All values below are estimates from a machine-learned model of what the named method would give, not calculations or measurements. Some random noise has been added.

This section concerns a pair of adjacent defects in HfO2 (Pca21) comprising P at a site normally held by O and Be occupying one Hf site, whose binding energy (drop in energy from two distant neutral defects to one neutral pair) in ML-predicted HSE06 is 4.1 eV.
What does ML-predicted HSE06 give for the pair stabilization energy (energy saved by combining two neutral defects into a neutral complex) of the Na-on-Al substitution with a vacancy on the As sublattice as its nearest neighbour in AlAs? 3.4 eV.
For the binding energy for a pair of adjacent defects in InP (F-43m) comprising S occupying one P site and a single C atom replacing P (remark: all defects neutral), the ML-predicted HSE06 value is 1.71 eV.
Here the pair binding energy for a single Sb atom replacing S and La on the Mo sublattice in adjacent positions in the monolayer MoS2 lattice (remark: all defects neutral) is given by ML-predicted HSE06 as about 0.63 eV.
With ML-predicted HSE06, the pairwise binding energy for a vacancy on the Ce sublattice directly beside the Si_Ce substitutional defect in CeO2 (Fm-3m) (remark: all defects neutral) is 2.5 eV.
ML-predicted HSE06 predicts the neutral-state binding energy for the defect formed when the O vacancy captures the C_i defect in MgO (Fm-3m) to be 7.3 eV.
With ML-predicted HSE06, the pair dissociation energy (energy needed to split the neutral pair into isolated neutral defects) for Re occupying one Ti site as a nearest neighbour of one Li atom in an interstitial position in anatase TiO2 is 2.41 eV.
For a defect pair in bulk 2H-WSe2 with one Ge atom in place of a host W atom next to a single Se vacancy, the ML-predicted HSE06 binding energy (separated minus paired, all defects neutral) is 0.5 eV.
As for one Au atom in an interstitial position and one Sc atom in an interstitial position in adjacent positions in the monoclinic HfO2 lattice (remark: all defects neutral), the pairwise binding energy with ML-predicted HSE06 comes out at 2.04 eV.
Within the ML-predicted HSE06 approximation, the pairing energy (isolated neutral defects minus neutral pair, positive if bound) for one Mn atom in an interstitial position and a single Sb atom replacing Zn side by side in ZnTe (F-43m) takes the value about 1.76 eV.
The value we adopt for the ML-predicted HSE06 pairing energy (isolated neutral defects minus neutral pair, positive if bound) of an extra Fe atom between lattice sites trapped at the V_Zr defect in HfZrO4 (Pc) is 8.67 eV.
